Estimates from a network trained on simulations for real and hypothetical materials (not first-principles results):

Q: What does ML-r2SCAN give for Si8Ge8SbAs7Pt8 (I4mm)?
A: The formation energy is -0.35 eV/atom.

Q: What does ML-r2SCAN give for TaScMg2O6 (I4122)?
A: The formation energy is -3.24 eV/atom.

Q: What does ML-r2SCAN give for BaY3BS7 (P63)?
A: The formation energy is -2.01 eV/atom.

Task: estimate the ML-r2SCAN+rVV10 result for Cu2FeCdMg2Ba (P42/mnm).
Answer: formation energy 0.04 eV/atom

Q: What does ML-HSE06 give for ZnRb2SiO4 (I-4)?
A: The formation energy is -2.16 eV/atom.

Q: What does ML-r2SCAN+U give for VZn6Co3W4O23 (R3)?
A: The formation energy is -1.90 eV/atom.

Task: estimate the ML-r2SCAN+rVV10 result for Au3RuRaF18 (Cc).
Answer: formation energy -1.74 eV/atom

Task: estimate the ML-r2SCAN result for Zn3Cu2Ca4 (C2/m).
Answer: formation energy -0.16 eV/atom

Task: estimate the ML-r2SCAN+U result for LiNiPO4 (Cc).
Answer: formation energy -2.23 eV/atom

Task: estimate the ML-r2SCAN result for Ni6Zn3Al9Sc2 (I4/mmm).
Answer: formation energy -0.54 eV/atom

Q: What does ML-r2SCAN give for BaCaRuO4 (I4mm)?
A: The formation energy is -2.31 eV/atom.

Task: estimate the ML-r2SCAN result for Au3NbZr4 (P4/mmm).
Answer: formation energy -0.40 eV/atom

Task: estimate the ML-r2SCAN result for BiInPt4Te2 (P-6m2).
Answer: formation energy -0.32 eV/atom

Task: estimate the ML-HSE06+D3 result for SiSnGe4Te6Se6 (R3).
Answer: formation energy -0.17 eV/atom

Task: estimate the ML-r2SCAN+rVV10 result for Mo2Tl2TeO9 (C2/c).
Answer: formation energy -1.67 eV/atom

Task: estimate the ML-r2SCAN result for Au4Ir18Tc4Cu2La (P4/mmm).
Answer: formation energy -0.11 eV/atom